These calculated values have been blurred a little, so none is exact

Within approximate HSE06, interstitial Al atoms in charge state +3 in ZrSiO4 (I41/amd) (zircon-type) is found to have a migration barrier (along [0 0 1]) of 0.48 eV. Fluorine migration by the interstitial mechanism in SiC (P63mc) (4H, charge +1) was studied in approximate r2SCAN, where its migration enthalpy (within the (0 0 1) plane) equals 2.11 eV.